Machine-learning estimates, not calculations

## Pa-3 PtP2(100) on F-43m SiGe(110)
surrogate r2SCAN+rVV10 results
work of separation: 2.41 J/m²

## FePt (001) on a MgH2 (101) substrate
surrogate r2SCAN+rVV10 results
remark: this method failed a lab check: work of separation
work of separation: 2.56 J/m²

## Pt2Te3 (0001) on an ErAs (100) substrate
surrogate r2SCAN+rVV10 results
work of separation: 0.55 J/m²

## Re (0001) on a Na2S (110) substrate
surrogate r2SCAN+rVV10 results
remark: this method failed a lab check: work of separation
work of separation: 1.1 J/m²

## LaYO3 (001) on a KDyS2 (10-14) substrate
surrogate r2SCAN+rVV10 results
work of separation: 1.03 J/m²

## P-3m1 Ta2C(10-10) on Pnma ZrGe(001)
surrogate r2SCAN+rVV10 results
work of separation: 3.91 J/m²

## body-centered cubic W (110) on a ZrTe2 (0001) substrate
surrogate r2SCAN+rVV10 results
work of separation: 1.42 J/m²

## CuMnAs (001) on a SrHg (110) substrate
surrogate r2SCAN+rVV10 results
work of separation: 2.12 J/m²